crystal & symmetry & theory & estimated band gap [eV] \\
\hline
CsTl₂UCl₆ & R3 & ML-hybrid DFT (HSE06) & 2.81 \\